Estimates for ideal, clean interfaces

## orthorhombic TiGe2(001) deposited on cubic PbS(100)
ML-predicted r2SCAN+rVV10 results
remark: this method failed a lab check: work of separation
ideal work of separation (W_sep): 1.06 J m-2

## interface between Co(0001) and Zr-ended SrZrO3(010)
ML-predicted r2SCAN+rVV10 results
remark: this method failed a lab check: a work of adhesion's change between two substrates
separation work: 1.55 J m-2

## cubic InAs(110) deposited on vacancy-ordered double perovskite Cs2ZrCl6(110)
ML-predicted r2SCAN+rVV10 results
ideal work of separation (W_sep): 0.16 J m-2

## Fd-3m SrPd2(100) on Pnma Ni2Ge(001)
ML-predicted r2SCAN+rVV10 results
ideal work of separation (W_sep): 2.67 J m-2

## hexagonal Ta3AlC2(0001) deposited on cubic InP(110)
ML-predicted r2SCAN+rVV10 results
remark: this method failed a lab check: work of separation
ideal work of separation (W_sep): 2.84 J m-2

## tetragonal Nb4N5(100) deposited on hexagonal Nb4AlC3(0001)
ML-predicted r2SCAN+rVV10 results
ideal work of separation (W_sep): 3.48 J m-2

## cubic Ir(100) deposited on tetragonal Nb4N5(001)
ML-predicted r2SCAN+rVV10 results
ideal work of separation (W_sep): 3.33 J m-2

## I4/mcm Zr2Si(211) on Pm-3m Ti3AlC(100)
ML-predicted r2SCAN+rVV10 results
ideal work of separation (W_sep): 3.29 J m-2

## orthorhombic Ag2BaSnSe4(010) deposited on trigonal CaZn2P2(0001)
ML-predicted r2SCAN+rVV10 results
ideal work of separation (W_sep): 0.43 J m-2

## orthorhombic IrGe(001) deposited on tetragonal AlInP2(001) [zincblende (100)]
ML-predicted r2SCAN+rVV10 results
remark: this method failed a lab check: work of separation
ideal work of separation (W_sep): 1.86 J m-2

## rhombohedral PdCoO2(0001) deposited on orthorhombic Ca2SnO4(010)
ML-predicted r2SCAN+rVV10 results
remark: this method failed a lab check: work of separation
ideal work of separation (W_sep): 2.46 J m-2

## cubic PtSn2(110) deposited on orthorhombic CaCl2(110)
ML-predicted r2SCAN+rVV10 results
remark: this method failed a lab check: work of separation
ideal work of separation (W_sep): 0.27 J m-2

## tetragonal Mo3B2(100) deposited on tetragonal PdHg(111)
ML-predicted r2SCAN+rVV10 results
ideal work of separation (W_sep): 3.16 J m-2

## trigonal AgScSe2(0001) deposited on orthorhombic SrZnO2(100)
ML-predicted r2SCAN+rVV10 results
ideal work of separation (W_sep): 1.04 J m-2

## cubic SiGe(110) deposited on monoclinic Al2O3(100)
ML-predicted r2SCAN+rVV10 results
ideal work of separation (W_sep): 0.31 J m-2

## Cmcm SnSe(010) on R-3m TlBiS2(0001)
ML-predicted r2SCAN+rVV10 results
ideal work of separation (W_sep): 0.28 J m-2